the Al2Ge(0 0 1) surface (No. 139) was studied in ML-GGA-PBEsol, where its work function equals 4.5 eV.
Rb2LaCeSe4 (P2/m) was studied in ML-r2SCAN+rVV10, where its bulk modulus equals 36 GPa.